compound & functional & remark & effective work function [eV] \\
\hline
Os$_3$Lu–amorphous ZrO$_2$ interface & ML-r2SCAN & a learned potential made the glass; this method failed a lab check & 3.85 \\